Machine-learning estimates, not calculations

According to ML-predicted r2SCAN+rVV10, B2 TiRe (111) grown on cubic Cs2TeCl6 (111) (remark: this method failed a lab check: work of separation) has an interface separation energy of 1.3 J/m^2.
At the ML-predicted r2SCAN+rVV10 level, orthorhombic LaGaO3 (100) grown on antifluorite Li2O (111) shows an interface separation energy of 0.7 J/m^2.
At the ML-predicted r2SCAN+rVV10 level, PbFCl-type LaSF (101) grown on fluorite CaF2 (110) shows an interface separation energy of 0.7 J/m^2.
According to ML-predicted r2SCAN+rVV10, Sc (0001) on ZnGa2O4 (001) (remark: this method failed a lab check: a work of adhesion's change between two substrates) has a work of interfacial separation per unit area of 3.2 J/m^2.
At the ML-predicted r2SCAN+rVV10 level, F-43m ZnSe(111)B on Fddd RuGa2(001) shows an interface separation energy of 1.2 J/m^2.
At the ML-predicted r2SCAN+rVV10 level, CsCl-type TbZn (110) grown on monoclinic TaAs2 (20-1) shows an interface separation energy of 2.6 J/m^2.
According to ML-predicted r2SCAN+rVV10, monoclinic CuAl (001) grown on orthorhombic PtGeSe (010) (remark: this method failed a lab check: work of separation) has an interface separation energy of 1.4 J/m^2.
At the ML-predicted r2SCAN+rVV10 level, In (101) on PbF2 (110) (remark: this method failed a lab check: a work of adhesion's change between two substrates) shows a work of interfacial separation per unit area of 0.4 J/m^2.
At the ML-predicted r2SCAN+rVV10 level, WC-type ZrTe (10-11) grown on tetragonal HfO2 (001) (remark: this method failed a lab check: work of separation) shows an interface separation energy of 1.5 J/m^2.
At the ML-predicted r2SCAN+rVV10 level, K (110) on OsO2 (110) (remark: this method has passed no lab check, and failed one on pairs that react) shows a work of interfacial separation per unit area of 1.4 J/m^2.
According to ML-predicted r2SCAN+rVV10, P63/mmc Ti(0001) on Fd-3m LiZn(110) has an interface separation energy of 2.8 J/m^2.
According to ML-predicted r2SCAN+rVV10, orthorhombic Sb2Se3 (100) grown on orthorhombic SrSnO3 (010) has an interface separation energy of 0.6 J/m^2.
According to ML-predicted r2SCAN+rVV10, bcc Mo (110) grown on cubic CaS (100) (remark: this method failed a lab check: work of separation) has an interface separation energy of 1.3 J/m^2.
At the ML-predicted r2SCAN+rVV10 level, chalcopyrite ZnSnSb2 (101) grown on tetragonal CuAlS2 (101) shows an interface separation energy of 0.6 J/m^2.
At the ML-predicted r2SCAN+rVV10 level, cubic Nb3Ge (111) grown on rhombohedral Pt3Te4 (0001) shows an interface separation energy of 2.4 J/m^2.
According to ML-predicted r2SCAN+rVV10, CrB-type NiB (111) grown on cubic Li2S (111) (remark: this method failed a lab check: work of separation) has an interface separation energy of 0.6 J/m^2.
At the ML-predicted r2SCAN+rVV10 level, cubic NiMnSb (111) grown on cubic NaBr (110) (remark: this method failed a lab check: work of separation) shows an interface separation energy of 0.6 J/m^2.
According to ML-predicted r2SCAN+rVV10, hexagonal ScB2 (10-11) grown on monoclinic Ga4GeO8 (20-1) (remark: this method failed a lab check: work of separation) has an interface separation energy of 1.1 J/m^2.
According to ML-predicted r2SCAN+rVV10, cubic SrTiO3 (110) grown on orthorhombic YF3 (010) has an interface separation energy of 1.3 J/m^2.
According to ML-predicted r2SCAN+rVV10, C15 YPt2 (110) grown on cubic BaF2 (110) (remark: this method failed a lab check: work of separation) has an interface separation energy of 1.4 J/m^2.
According to ML-predicted r2SCAN+rVV10, scheelite CaWO4 (112) grown on rhombohedral YOF (01-12) has an interface separation energy of 1.1 J/m^2.
According to ML-predicted r2SCAN+rVV10, I-42d CuGaS2(101) on I-42d CuAlS2(101) has an interface separation energy of 1.8 J/m^2.
According to ML-predicted r2SCAN+rVV10, hexagonal ZrNi3 (0001) grown on TaN (10-10) [P-62m] has an interface separation energy of 4 J/m^2.
According to ML-predicted r2SCAN+rVV10, cubic HfB12 (111) grown on hexagonal Mg (0001) has an interface separation energy of 4.1 J/m^2.
At the ML-predicted r2SCAN+rVV10 level, Fm-3m PbSe(110) on Fm-3m GeTe(110) shows an interface separation energy of 0.9 J/m^2.
According to ML-predicted r2SCAN+rVV10, hexagonal ZrB2 (10-11) grown on cubic GaSb (100) (remark: this method failed a lab check: work of separation) has an interface separation energy of 1.8 J/m^2.
At the ML-predicted r2SCAN+rVV10 level, cubic TaIr3 (100) grown on orthorhombic Cr3C2 (001) shows an interface separation energy of 6.2 J/m^2.
According to ML-predicted r2SCAN+rVV10, cubic ThN (111) grown on hexagonal InN (0001)A (remark: this method failed a lab check: work of separation) has an interface separation energy of 3.8 J/m^2.
At the ML-predicted r2SCAN+rVV10 level, CsCl-type NdZn (100) grown on cubic C (100) (remark: this method failed a lab check: work of separation) shows an interface separation energy of 4.3 J/m^2.
At the ML-predicted r2SCAN+rVV10 level, I-42m Zr3GeO8(001) on I4/mcm Ba3SiO5(112) shows an interface separation energy of 0.6 J/m^2.
According to ML-predicted r2SCAN+rVV10, Pm-3m RbGeI3(110) on F-43m GaSb(110) has an interface separation energy of 0.3 J/m^2.
At the ML-predicted r2SCAN+rVV10 level, cubic Cu3TaSe4 (100) grown on tetragonal HfO2 (001) shows an interface separation energy of 0.6 J/m^2.